Values estimated by a neural network for known or invented materials.

AmCsS2 [R-3m]
functional: ML-r²SCAN+rVV10
net spin moment: 1.56 Bohr magnetons per atom

ZnLaCuTeSe2 [Pnma]
functional: ML-HSE
predicted minimum direct band gap: 1.4 eV

Pm-3m TbHg(100) on Cmcm YSi(010), fit 4
functional: ML-r²SCAN+rVV10
Φ(TbHg) − Φ(YSi): 1.0 eV

AlRhCa [Imma]
functional: ML-r²SCAN
bare intraband plasma frequency ħω_p: 4.6 eV

Mo5Ga [P4/mmm]
functional: ML-r²SCAN
ε2 at 1 eV excluding the intraband (Drude) term: 45

SnGaBi2Sr [P4/nmm]
functional: ML-r²SCAN
elastic stiffness C33: 62 GPa

ZnNi2Si [P4/mmm]
functional: ML-r²SCAN
Poisson's ratio σ: 0.35

thortveitite-type In2Si2O7(110)/orthorhombic PdSe2(001)
functional: ML-r²SCAN+rVV10
shortest interatomic distance across the interface: 2.7 Å

Rh4MoGa5Ba2 [P-31m]
functional: ML-r²SCAN
average sound speed v_avg: 2.3 km/s

xenotime terbium orthophosphate, praseodymium replacing terbium (Pr_Tb)
functional: ML-HSE
remark: further charges may be stable; 4f levels left out
Ec − ε(+/0): 7.2 eV

Ni2Nb11Se8 [Pnnm]
functional: ML-r²SCAN
current spin polarization: 3 %

Sr3O2F2 [R-3m]
functional: ML-r²SCAN shifted to the HSE06 gap
optical birefringence at 589 nm: 0.014